Surrogate-model predictions for real and hypothetical materials (not simulated directly)

Li8PdO6 (R-3)
functional: ML-DFT-r2SCAN
shear modulus: 68 GPa

Li4Ca3Mn2N6 (C2/m)
functional: ML-DFT-r2SCAN
shear modulus: 58 GPa

Na3P3O9·6H2O (P-1)
functional: ML-r²SCAN+rVV10
shear modulus: 17 GPa

Ba4 Co1 Mn3 N10 Ta3 (P2_1/m)
functional: ML-DFT-r2SCAN
shear modulus: 41 GPa